GaMg2Li in No. 194 by ML-r²SCAN, from the Fermi surface → mean plasma frequency 3.58 eV